# Properties predicted by machine learning

According to ML-DFT (r2SCAN), Sc10Hf9Si3N15 (space group P63/mcm, hexagonal) has a sunlight absorbed by an opaque piece of 44.3 %. According to ML-r²SCAN+U, lithium metaaluminate (space group I-42d, tetragonal) has a hole mass (in the ab plane) of 3.8 m_e. At the ML-r²SCAN+rVV10 shifted to the HSE06 gap level, Fr2YAgCl6 (space group Pnna) shows an onset of direct absorption at 1 per μm of 5.56 eV. At the ML-r²SCAN+rVV10 level, SnBi3Te2 (space group C2/c, monoclinic) shows a net moment of 0.000 μB/atom. According to ML-r²SCAN+rVV10, Nb2NSe2 (space group R32) has a states at the Fermi level of 0.363 per eV per atom. According to ML-r²SCAN+U and HSE06, VTa2O7 (space group P21) has a largest shear thickness coupling k2 of 3.8 %. At the ML-r²SCAN+rVV10 level, Ir4Ca4Sr3Ba (space group P3m1, trigonal) shows a reflectance (550 nm) of 43.4 %. At the ML-DFT (r2SCAN) level, SnIn6Sr2 (space group P-3m1, trigonal) shows a bulk over shear modulus of 2.82. At the ML-r²SCAN+U level, MgV3S6O24 (space group P1, triclinic) shows a mean field temperature of 33 K. According to ML-DFT (r2SCAN), C7H12O10PbS (space group P-1) has a r2SCAN gap without the coupling of 3.52 eV. At the ML-DFT (r2SCAN) level, Au2SrGe2 (space group I4/mmm, tetragonal) shows a vibrational free energy (298 K) of -66 meV/atom. According to ML-DFT (r2SCAN), YCd6O8 (space group Fm-3m, cubic) has a reflectance (633 nm) of 8.5 %.